Properties predicted by machine learning (not first-principles results):

We ran ML-r2SCAN on AgCr2As2S4 (R-3m) and found that its degree of spin polarisation at the Fermi energy is 65 %.
When La3SiTe2 (C2/c, No. 15) is calculated with ML-r2SCAN+rVV10, the interconnect figure of merit ρλ is 29.7 ×10⁻¹⁶ Ω m².
When intermetallic MnCo2Ni24 (P-1, No. 2) is calculated with ML-r2SCAN+rVV10, the largest site-resolved magnetic moment is 3.46 Bohr magnetons.
When Fr3Y3TiS8 (R-3m) is calculated with ML-r2SCAN+rVV10 shifted to the HSE06 gap, the refractive index n in the crystallographic c direction at λ = 589 nm is 2.34.
We ran ML-r2SCAN on PtZn3AlLi16Ba3 (Pmma, No. 51) and found that its daylight transmittance of a 10 nm film is 49.4 %.
When CV2Te2O10 (P-1, No. 2) is calculated with ML-r2SCAN+U and HSE06, the highest polar longitudinal optical phonon frequency is 1468 cm⁻¹.
When calcium magnesium fluoride (CaMg4F10) (I4/mmm, No. 139) is calculated with ML-r2SCAN shifted to the HSE06 gap, the energy at which direct absorption first reaches 10 per micrometre is 10.22 eV.
We ran ML-PBEsol on chromium copper phosphide (CrCuP) (P-62m, No. 189) and found that its largest site-resolved magnetic moment is 1.79 Bohr magnetons.